Calculated results with some random noise added

| Formula | Symmetry | Case | Functional | Migration barrier for 3D percolation [eV] |
|---|---|---|---|---|
| zincblende ZnTe | F$\bar{4}$3m, cubic | vacancy-mediated Ca diffusion on the Zn sublattice, doubly negative | approximate HSE | 1.99 |